Predictions of a model fitted to DFT for real and hypothetical materials (not calculations):

γ-boron, interstitial hydrogen atom (H<sub>i</sub>) by ML-HSE06 (remark: further charges may be stable) -> ε(0/+1) − E<sub>v</sub> 2.2 eV
Rb<sub>2</sub>Pd<sub>3</sub>Se<sub>4</sub> (Fddd, #70), rubidium-site barium (BaRb) by ML-HSE06 (remark: further charges may be stable) -> ε(0/+1) − E<sub>v</sub> 1.5 eV
MgGe3S4 (P-43m), Pt on Mg's site by ML-r2SCAN with HSE06 band edges (remark: further charges may be stable) -> ε(0/+1) − E<sub>v</sub> 0.3 eV
Zn3Be2S5 (Cm), interstitial S by ML-r2SCAN+rVV10 with HSE06 band edges (remark: further charges may be stable) -> ε(0/+1) − E<sub>v</sub> 0.7 eV
TiTeF8 (P21/c), interstitial Au by ML-HSE06 (remark: further charges may be stable) -> ε(0/+1) − E<sub>v</sub> 3.9 eV
lithium cyanamide (I4/mmm, #139), nitrogen vacancy (VN) by ML-DD-RSH-CAM (remark: further charges may be stable) -> ε(0/+1) − E<sub>v</sub> 5.3 eV
MgS (R3m), As on S's site by ML-r2SCAN with HSE06 band edges (remark: further charges may be stable) -> ε(0/+1) − E<sub>v</sub> 1.4 eV
cadmium telluromolybdate (P-42<sub>1</sub>m, #113), oxygen-site cobalt (CoO) by ML-r2SCAN+rVV10 with HSE06 band edges (remark: further charges may be stable) -> ε(0/+1) − E<sub>v</sub> 2.9 eV
Sr6YGa(BO3)6 (R-3), F on O's site by ML-r2SCAN with HSE06 band edges (remark: further charges may be stable) -> ε(0/+1) − E<sub>v</sub> 5.0 eV
Ba4Nb2O9 (P63/m), Tm on Ba's site by ML-HSE06 (remark: further charges may be stable; 4f levels left out) -> ε(0/+1) − E<sub>v</sub> 4.2 eV
PbOSe (P-1, #2), selenium vacancy (VSe) by ML-HSE06 (remark: further charges may be stable) -> ε(0/+1) − E<sub>v</sub> 0.6 eV
Ru3Al2Sn3 (P-1), interstitial Ru by ML-HSE06 (remark: further charges may be stable) -> ε(0/+1) − E<sub>v</sub> 0.1 eV